Wherever a method is named below, the value is a machine-learned estimate of what it would give, not a calculation or measurement. Some random noise has been added.

In this work, the binding energy (separated minus paired, all defects neutral) for a defect pair in AlAs (F-43m) with the N-on-As substitution next to the Ge_Al substitutional defect at the ML-HSE06 level is 0.3 eV.
ML-HSE06 predicts the neutral-pair binding energy (positive when the pair is more stable than its separate neutral parts) for ZrSiO4 (I41/amd) with N occupying one O site sitting right next to Ta on the Si sublattice to be about 4.2 eV.
If ML-HSE06 is used for Cu on the In sublattice and substitutional vanadium on the Ga site in adjacent positions in the In0.5Ga0.5As, with In and Ga in alternate (001) planes (the real alloy is mostly random) lattice, the resulting pair dissociation energy (energy needed to split the neutral pair into isolated neutral defects) is about 0.8 eV.
The ML-HSE06 prediction for the neutral-pair binding energy of Pt at an interstitial site next to Si at a site normally held by O in cuprite Cu2O is 2.9 eV.
We consider Fe occupying one Sr site immediately neighbouring Ga substituting for Sr in tetragonal SrTiO3, for which the ML-HSE06 complex binding energy (sum of the two neutral formation energies minus that of the neutral pair) is 0.7 eV.
In the case of interstitial Zn with one Al atom in an interstitial position as its nearest neighbour in Si2N2O (Cmc21), the neutral binding energy (referenced to the two isolated neutral defects, positive if pairing is favoured) from ML-HSE06 is 2.14 eV.
